Predictions of a model fitted to DFT for materials that may not exist:

[ML-r2SCAN] In₃Mo/HfO₂ interface (remark: a learned potential made the glass; this method failed a lab check): EWF = 3.98 eV
[ML-r2SCAN] crystalline Hf₃AlN₄/ZrO₂ interface (remark: a learned potential made the glass; this method failed a lab check): EWF = 4.07 eV
[ML-r2SCAN] crystalline AlBa/ZrO₂ interface, with 7 O/nm² at the interface (remark: a learned potential made the glass; this method failed a lab check): EWF = 3.49 eV
[ML-r2SCAN] IrCr/ZrO₂ interface, with 4.5 O/nm² at the interface (remark: a learned potential made the glass; this method failed a lab check): EWF = 4.76 eV